Machine-learning estimates, not calculations

formula, system, method, binding energy of the complex (positive = bound) for neutral defects [eV]
baddeleyite-type hafnium(IV) oxide, pair made of a Hf vacancy and a Lu-on-Hf substitution, surrogate HSE06 hybrid DFT, 0.87